Learned estimates of DFT results for known or invented materials (not first-principles results)

When the (110) surface of NbSbO5 in Cc is calculated with ML-r2SCAN meta-GGA, the ionization potential is 7.94 eV. When BiLaOSe2(001) surface in P21/m is calculated with ML-r2SCAN+D4, the ionization potential is 5.52 eV. When the (11-20) surface of LaBN2 in R-3c is calculated with ML-r2SCAN meta-GGA, the ionization potential is 3.18 eV. We ran ML-r2SCAN meta-GGA on a (021)-oriented surface of Th(SeO3)2 (thorium(IV) selenite) in P21/c and found that its ionization potential is 6.81 eV. We ran ML-r2SCAN meta-GGA on PS2F(100) surface in C2/c and found that its ionization potential is 6.78 eV. We ran ML-r2SCAN meta-GGA on C14H10ClNO2(001) surface in P-1 and found that its ionization potential is 5.44 eV. When AgDySe2(101) surface in P212121 is calculated with ML-r2SCAN+rVV10 (remark: 4f levels left out), the ionization potential is 5.50 eV. We ran ML-r2SCAN meta-GGA on SnZnLi2S4(100) surface in C2/m and found that its ionization potential is 6.16 eV.